Estimated by a model fitted to DFT

* hexagonal CdS(11-20) covered by W5Si3(100): estimated r²SCAN+rVV10 (remark: this method failed a lab check: work of separation) W_sep 1.5 J/m2